Surrogate-model predictions

According to estimated r2SCAN+rVV10, a HfW<sub>2</sub> (111)/HoTl (111) stack has an interfacial work of separation of 4 J/m^2.

At the estimated r2SCAN+rVV10 level, the Zr (0001)/Sr-terminated SrSnO<sub>3</sub> (010) (orthorhombic perovskite type) interface (remark: this method failed a lab check: a work of adhesion's change between two substrates) shows an interfacial work of separation of 1.9 J/m^2.

According to estimated r2SCAN+rVV10, the Ni (111)/TiSi<sub>2</sub> (111) (C49 structure) interface (remark: this method has passed no lab check, and failed one on pairs that react) has an interfacial work of separation of 4 J/m^2.

At the estimated r2SCAN+rVV10 level, P6/mmm MgB2(10-11) on R-3m RbLaSe2(10-14) (remark: this method failed a lab check: work of separation) shows an interfacial work of separation of 0.9 J/m^2.

At the estimated r2SCAN+rVV10 level, a Cu<sub>3</sub>Sn (100)/monoclinic MoO<sub>2</sub> (100) stack shows an interfacial work of separation of 1.5 J/m^2.

According to estimated r2SCAN+rVV10, a Ru (0001)/BeS (111)B stack (remark: this method failed a lab check: work of separation) has an interfacial work of separation of 1.4 J/m^2.

At the estimated r2SCAN+rVV10 level, an OsP<sub>2</sub> (101)/LaYO<sub>3</sub> (100) stack shows an interfacial work of separation of 1.5 J/m^2.

At the estimated r2SCAN+rVV10 level, a NbGa<sub>3</sub> (101)/RbIO<sub>3</sub> (11-20) stack (remark: this method failed a lab check: work of separation) shows an interfacial work of separation of 1.6 J/m^2.